Estimates, from a fitted model

ML-estimated surface electron affinity [electron volts]
MgFe₂S₃: 4.18
Ho₅TaO₁₀: 1.82
GeO: 3.72
Sr₅NbP₅: 2.53